## interface between CuAu(101) and ScN(001)
ML-r2SCAN+rVV10 with HSE06 band edges results
electron barrier height: 0.0 eV

## Ag(111) on Li2SiO3(100) (lithium metasilicate structure)
ML-r2SCAN+rVV10 with HSE06 band edges results
electron barrier height: 3.7 eV

## interface between Ni(111) and LaPO4(010)
ML-r2SCAN+rVV10 with HSE06 band edges results
electron barrier height: 3.6 eV

## interface between Bi(0001) and BaF2(111)
ML-r2SCAN+rVV10 with HSE06 band edges results
electron barrier height: 3.9 eV

## Sn(100) on Al2SiO5(101) (andalusite structure)
ML-r2SCAN+rVV10 with HSE06 band edges results
electron barrier height: 2.7 eV

## interface between In(101) and AlF3(01−12)
ML-r2SCAN+rVV10 with HSE06 band edges results
electron barrier height: 1.4 eV

## interface between Pd(001) and Sn-terminated CaSnO3(010)
ML-r2SCAN+rVV10 with HSE06 band edges results
electron barrier height: 1.9 eV

## interface between AgMg(110) and β-silicon nitride-structured Si3N4(0001)
ML-r2SCAN+rVV10 with HSE06 band edges results
electron barrier height: 3.6 eV

## interface between Sc(0001) and Sn-terminated CaSnO3(010)
ML-r2SCAN+rVV10 with HSE06 band edges results
electron barrier height: 0.4 eV

## CuAu(101) on SrSnO3(001) (orthorhombic perovskite structure)
ML-r2SCAN+rVV10 with HSE06 band edges results
electron barrier height: 0.6 eV

## interface between Cu(001) and SrF2(110)
ML-r2SCAN+rVV10 with HSE06 band edges results
electron barrier height: 3.8 eV

## interface between Re(0001) and BaF2(110)
ML-r2SCAN+rVV10 with HSE06 band edges results
electron barrier height: 3.4 eV

## Nb(110) on La-ended La2SiO5(010) (X1 oxyorthosilicate structure)
ML-r2SCAN+rVV10 with HSE06 band edges results
electron barrier height: 1.7 eV

## interface between Au(001) and TiO2-terminated SrTiO3(001)
ML-r2SCAN+rVV10 with HSE06 band edges results
electron barrier height: 0.7 eV

## interface between CoAl(110) and MgCO3(10−14)
ML-r2SCAN+rVV10 with HSE06 band edges results
electron barrier height: 2.7 eV

## interface between Zr(0001) and Li2SiO3(100)
ML-r2SCAN+rVV10 with HSE06 band edges results
electron barrier height: 1.9 eV